compound	method	unrelaxed interfacial cleavage energy [J/m^2]
single-layer Sb2Te3/IrTe2 interface	ML-r2SCAN+rVV10	0.34
single-layer MoS2/Pd(100) interface	ML-r2SCAN+rVV10	1.66
single-layer TiS3/Al(110) interface	ML-r2SCAN+rVV10	2.09
single-layer GeSe/Td-MoTe2 interface	ML-r2SCAN+rVV10	0.34